The room-temperature ML-estimated band gap of Zn2SnSe4 (Pnma) comes to 2.00 eV.